- orthorhombic Ho$_{6}$Te$_{3}$Pt$_{3}$S$_{11}$ (Cmmm): ML-r²SCAN α$_{V}$/3 at 300 K 8.4 ×10⁻⁶ K⁻¹
- Ca4Ag4BAs3S12 (R3): ML-r²SCAN effective mass of a hole (m*$_{h}$) 2.46 m0